Q: What does ML-r2SCAN+rVV10 give for Pd(001) on Ta-ended TaN(0001) (tungsten carbide structure) (remark: this method failed a lab check)?
A: The work of separation is 5.90 J/m².